Estimated by a model fitted to DFT

Q: What does surrogate r2SCAN+rVV10 give for HfH₂(101) on a TaNi₂(001) substrate?
A: The work of separation is 3.46 J m-2.

Task: estimate the surrogate r2SCAN+rVV10 result for P6/mmm NbAu2(10-10) on I41/amd YSi2(001).
Answer: work of separation 4.01 J m-2